Neural-network predictions for possibly hypothetical materials:

Calculations on an isolated N impurity in face-centered cubic zinc with ML-DFT-r2SCAN yield a ΔH_sol (elemental solute reference) of 1.67 eV.
With ML-DFT-r2SCAN, we obtain for an isolated S impurity in body-centered cubic molybdenum a ΔH_sol (elemental solute reference) of 1.24 eV.